{"formula": "BaHfxTi1−xO3 (x = 0.75)/KTaO3 heterojunction, coherently strained to (001)-oriented YInO3", "xc": "an ML model of a dielectric-dependent hybrid + SOC", "remark": "this method failed a lab check", "electron barrier from the first layer into the second [eV]": -0.68}
{"formula": "PbHfxSn1−xO3 (x = 0.75)/CaxPb1−xZrO3 (x = 0.5) heterojunction, coherently strained to (001)-oriented BaSn0.5Ti0.5O3", "xc": "an ML model of a dielectric-dependent hybrid + SOC", "remark": "this method failed a lab check", "electron barrier from the first layer into the second [eV]": 1.50}
{"formula": "β-Al1.5In0.25Ga0.25O3/β-AlxIn1−xGaO3 (x = 0.5) heterojunction, coherently strained to (001)-oriented β-Al0.25Ga1.75O3", "xc": "an ML model of a dielectric-dependent hybrid + SOC", "remark": "this method failed a lab check", "electron barrier from the first layer into the second [eV]": -0.93}
{"formula": "BaZr0.5Ti0.5O3/YAl0.5Sc0.5O3 on SrTiO3(001)", "xc": "an ML model of a dielectric-dependent hybrid + SOC", "remark": "this method failed a lab check", "electron barrier from the first layer into the second [eV]": 2.66}
{"formula": "PbTiO3/KxAg1−xSbO3 (x = 0.5) heterojunction, coherently strained to (001)-oriented SrTiO3", "xc": "an ML model of a dielectric-dependent hybrid + SOC", "remark": "this method failed a lab check", "electron barrier from the first layer into the second [eV]": -1.99}
{"formula": "SrHfO3/Sr0.5Pb0.5Hf0.75Sn0.25O3 heterojunction, coherently strained to (001)-oriented KTa0.5Sb0.5O3", "xc": "an ML model of a dielectric-dependent hybrid + SOC", "remark": "this method failed a lab check", "electron barrier from the first layer into the second [eV]": -1.10}
{"formula": "LaScO3/Sr0.5Pb0.5Zr0.25Hf0.75O3 on Sr0.5Pb0.5HfO3(001)", "xc": "an ML model of a dielectric-dependent hybrid + SOC", "remark": "this method failed a lab check", "electron barrier from the first layer into the second [eV]": -1.14}
{"formula": "NaxAg1−xNbO3 (x = 0.5)/KTaxNb1−xO3 (x = 0.5) heterojunction, coherently strained to (001)-oriented SrTiO3", "xc": "an ML model of a dielectric-dependent hybrid + SOC", "remark": "this method failed a lab check", "electron barrier from the first layer into the second [eV]": 0.05}
{"formula": "LaxY1−xLuO3 (x = 0.5)/SrSnO3 heterojunction, coherently strained to (001)-oriented SrTiO3", "xc": "an ML model of a dielectric-dependent hybrid + SOC", "remark": "this method failed a lab check", "electron barrier from the first layer into the second [eV]": -3.14}
{"formula": "PbHfO3/SrSnO3 heterojunction, coherently strained to (001)-oriented PbZrO3", "xc": "an ML model of a dielectric-dependent hybrid + SOC", "remark": "this method failed a lab check", "electron barrier from the first layer into the second [eV]": -0.84}
{"formula": "β-Al0.75In0.25GaO3/β-Al1.25Ga0.75O3 on β-Ga2O3(−201)", "xc": "an ML model of a dielectric-dependent hybrid + SOC", "remark": "this method failed a lab check", "electron barrier from the first layer into the second [eV]": 0.49}
{"formula": "β-AlInxGa1−xO3 (x = 0.5)/β-(AlxIn1−x)2O3 (x = 0.75) heterojunction, coherently strained to (−201)-oriented β-Al0.75Ga1.25O3", "xc": "an ML model of a dielectric-dependent hybrid + SOC", "remark": "this method failed a lab check", "electron barrier from the first layer into the second [eV]": 0.74}